Formula, Space group, Functional, "Directionally averaged lattice thermal conductivity κl at 300 K for a monoisotopic composition (Peierls–Boltzmann equation, r2SCAN) [W/mK]"
tetragonal CdLiCsTe2, "I-4m2, #119", ML-DFT (r2SCAN), 1.14